## LiLuS₂(011̄5) slab (R3̄m, #166)
ML-r²SCAN+rVV10 results
ionization energy: 5.55 eV